At the ML-r2SCAN+rVV10 level, amorphous Ge49P28Te23 (remark: a learned potential made the glass) shows a density of 4.82 g/cm³. At the ML-r2SCAN+rVV10 with HSE06 band edges level, a film of RuAl(110) on HfGeO4(001) shows an electron barrier of 2.03 eV. According to ML-r2SCAN with HSE06 band edges, S_F in cesium monofluorophosphate (Cs2PO3F) (Pnma) (remark: further charges may be stable) has a transition level above valence band (0/-1) of 2.88 eV. At the ML-r²SCAN level, a single copper impurity atom in titanium (Ti) (P63/mmc) shows a heat of solution from its element of 0.38 eV.